At the ML-PBE0 level, S on O's site in TiO2 [P3221] (remark: further charges may be stable) shows an E(0/+) - E_VBM of 1.82 eV.

At the ML-r2SCAN+U level, B1 Ga1 O3 [Pnn2] shows a hole eff. mass of 4.7 m0.

According to ML-DD-RSH-CAM, interstitial oxygen in BaPd2O5 (barium palladium oxide) [C2/c] (remark: further charges may be stable) has an acceptor ionization energy (-/0) of 2.15 eV.

At the ML-DFT-HSE06 level, MgZrP2 (magnesium zirconium phosphide) [R-3m] shows an estimated band gap of 0.00 eV.

At the ML-DFT-r2SCAN level, a-Si0.54Al0.46OxNy (N/(N+O) = 0.39) (remark: a learned potential made the glass) shows a per-atom formation energy of -2.20 eV per atom.

At the ML-r2SCAN+U+rVV10 level, Rb4MnBr6 [R-3c] (remark: without LO-TO splitting) shows a maximum zone-center phonon frequency (no LO-TO splitting) of 167 cm-1.

According to ML-r2SCAN+rVV10, the (010) surface plane of CdGaSb3 (cadmium gallium antimonide) [Pna21] has an ionisation energy of 4.62 eV.

At the ML-r2SCAN+rVV10 level, the Ca4As2O (001)/rhombohedral gallium oxide (01-12) interface (remark: this method failed a lab check) shows a work of separation of 1.38 J m⁻².

According to ML-DFT-r2SCAN, a-HfO2-La2O3-TiO2 (19 mol% La2O3 and 11.9 mol% TiO2, balance HfO2) (remark: a learned potential made the glass) has a zero-frequency dielectric constant of 21.6.

At the ML-r2SCAN+rVV10 level, the diiron boride (101)/cubic hafnium oxide (110) interface (remark: this method failed a lab check) shows a work of separation of 2.09 J m⁻².

At the ML-DFT-r2SCAN level, the (11-20) surface plane of RaTl2P2 (radium thallium phosphide) [P63/mmc] shows a γ_surf of 0.47 J m⁻².

At the ML-r2SCAN, from the Fermi surface level, Ba5 Bi2 Cl5 F1 Ge4 Zn2 [I-4m2] shows an average Drude plasma frequency of 1.60 eV.

According to ML-r2SCAN with HSE06 band edges, a chlorine dopant on an oxygen site in Cu1 Li1 Na1 Nd1 O1 S1 Se1 [Pmmn] (Δμ at the growth limit of lowest defect ΔHf) (remark: further charges may be stable) has a formation energy (EF = Eg/2) of 2.57 eV.

At the ML-r2SCAN+rVV10 level, a-H48Si22W30 (density 2.086 g/cm³) (remark: a learned potential made the glass) shows an elastic modulus (E) of 130 GPa.

At the ML-r2SCAN+rVV10 with HSE06 band edges level, beryllium (0001) on a lanthanum scandate (010) substrate shows an n-type Schottky barrier height of 2.77 eV.

At the ML-r2SCAN+rVV10 level, a-HfO2-ZrO2-La2O3 (20.8 mol% ZrO2 and 4.2 mol% La2O3, balance HfO2) (remark: a learned potential made the glass) shows an energy of formation ΔEf of -3.74 eV per atom.

According to ML-DFT-r2SCAN, the (01-18) surface plane of WNiBe intermetallic [R-3m] has a vacuum work function of 4.64 eV.

At the ML-DFT-r2SCAN level, a V2Ga5/germanium (001) stack shows an interfacial energy per unit area (γ_int) of 1.04 J m⁻².

According to ML-r2SCAN+rVV10, a-Al0.96Hf0.04O1.52 (remark: a learned potential made the glass) has an elastic modulus (E) of 164 GPa.

According to ML-r2SCAN+rVV10, Pna21 BeSiN2(010) on F-43m CdSe(110) (remark: this method failed a lab check) has a work of separation of 0.66 J m⁻².

At the ML-r2SCANh level, InGa31O48 (indium gallium oxide) [P1] shows a formation energy per atom of -2.07 eV per atom.

According to ML-DFT-HSE06, Ra4CdGa2Te4Se4 [Cc] has an estimated band gap of 2.36 eV.

According to ML-DFT-HSE06, RbBaMn4As4 (rubidium barium manganese arsenide) [P4/mmm] has an estimated band gap of 0.42 eV.

According to ML-DFT-HSE06, amorphous Si54Al46 oxynitride with 27% N (remark: a learned potential made the glass) has an estimated band gap (tail states included) of 4.57 eV.